Machine-learning estimates, not calculations

Compound  Symmetry  System  Functional  Remark  Result
rhombohedral LiTaO3  -  Br interstitial [-1]  surrogate r2SCAN  -  rate-limiting migration barrier 1.07 eV
SiC  F-43m  Zn(i) in charge state 0, 3C  estimated HSE06  -  migration enthalpy 1.57 eV
tetragonal SrTiO3  -  nearest-neighbour configuration of the As-on-O substitution and the Cr_i defect  estimated HSE06  shallow levels aren't counted  +7/+5 level below the conduction band minimum 2.1 eV
Ta  -  N_Ta–V_Ta complex, bcc  surrogate r2SCAN  -  migration enthalpy 1.39 eV
sapphire (Al2O3)  -  complex of W in place of one Al atom and a vacant Al site  ML-estimated HSE06  shallow levels aren't counted  +3/+2 charge-state transition energy above the VBM 0.19 eV
BAs  -  Zr_B bound to a nearest-neighbour B vacancy in charge state -2, zinc-blende  ML-predicted HSE06  -  migration enthalpy 3.91 eV
α-quartz SiO2  P3221  Sr_Si substitutional defect as a nearest neighbour of the Hf_Si substitutional defect  ML-estimated HSE06  shallow levels aren't counted  energy of the 0/-1 transition above the valence band top 2.95 eV
C  Fd-3m  Ge on C's site next to a vacancy of C  ML-HSE06  shallow levels aren't counted  transition level below conduction band (+1/0) 5 eV
Si-I  -  1NN complex of the S-on-Si substitution with an interstitial Cu atom  ML-predicted HSE06  -  binding energy (positive if they attract) (S_Si(0) + Cu_i(0) → S_Si–Cu_i(0)) 1.14 eV
h-BN  P63/mmc  N on B's site next to a vacancy of B  estimated HSE06  shallow levels aren't counted  thermodynamic +1/0 level above the valence band 1.39 eV
bulk 2H-MoS2  -  single C interstitial paired with F at a site normally held by S at nearest-neighbour distance  ML-predicted HSE06  -  binding energy when E_F lies at the conduction band's bottom 1.69 eV
zinc-blende GaAs  -  nearest-neighbour pair of interstitial Mn and substitutional In on the Ga site  surrogate HSE06  shallow levels aren't counted  ε(+2/+1) above the valence band maximum 0.33 eV
hafnon, HfSiO4  -  complex of iron at a silicon site and a V_Hf vacancy  ML-estimated HSE06  shallow levels aren't counted  E_C − ε(0/-1) 5.65 eV
In0.5Ga0.5As, with In and Ga in alternate (001) planes (the real alloy is mostly random)  -  vacancy-assisted F on As sites (with V_As) in charge state +1  ML-estimated r2SCAN  -  rate-limiting migration barrier 2.31 eV
monoclinic HfO2  -  Fe_Hf-S_O pair  ML-HSE06  -  binding energy (positive if they attract) (Fe_Hf(-2) + S_O(0) → Fe_Hf–S_O(-2)) 0.94 eV
rock-salt MgO  -  substitutional calcium on the magnesium sublattice paired with hafnium at a magnesium site  surrogate HSE06  -  defect-pair binding energy for Ca_Mg(0) + Hf_Mg(+1) → Ca_Mg–Hf_Mg(+1) 0.11 eV
α-BeO  -  nearest-neighbor pair of a F_O substitution and a Ca_Be substitution  ML-estimated HSE06  shallow levels aren't counted  position of the -3/-5 level above the VBM 9.57 eV
monoclinic ZrO2  P21/c  complex of Ba in place of one Zr atom and La in place of one Zr atom  estimated HSE06  shallow levels aren't counted  transition level for 0/-1 relative to the VBM 0.89 eV
HfZrO4  Pc  P in place of one Hf atom beside N substituting for O, an ordered alloy  ML-estimated HSE06  shallow levels aren't counted  depth of the +4/+2 level below the CBM 3.69 eV
zinc-blende SiGe  -  extra Na atom between lattice sites directly beside the N_i defect, an ordered alloy  ML-predicted HSE06  shallow levels aren't counted  ε(+1/0) − E_V 0.09 eV
YOF  -  diffusing Ti interstitials in the +3 charge state, rhombohedral  ML-r2SCAN  -  hopping barrier for long-range diffusion 2.2 eV
TiO2  P42/mnm  -1 state of interstitially diffusing Au, rutile  estimated HSE06  -  migration barrier 1.19 eV
fluorite CaF2  -  N on F's site next to Na on Ca's site  ML-estimated HSE06  -  energy lowering upon pairing, N_F(+1) + Na_Ca(-1) → N_F–Na_Ca(0) 0.92 eV
beta-Si3N4  -  Mg on Si's site next to P on N's site  estimated HSE06  -  complex binding energy, Mg_Si(-1) + P_N(0) → Mg_Si–P_N(-1) 1.26 eV